Estimated by a model fitted to DFT

Crystal & Case & Functional & Migration barrier [eV] \\
\hline
3C-SiC & V$_\text{Si}$-mediated Bi$_\text{Si}$ diffusion, charge state +3 & ML-estimated r2SCAN & 6.7 \\